amorphous N58In24Al18 oxide by ML-r2SCAN (remark: a learned potential made the glass) → DC dielectric constant 8